formula; space group; functional; result
NaSrMnRuO6(210) surface; F-43m; ML-r2SCAN; surface energy 1.20 J m-2
CaRh4Sn; F-43m; ML-r2SCAN; plasma frequency ω_p 4.13 eV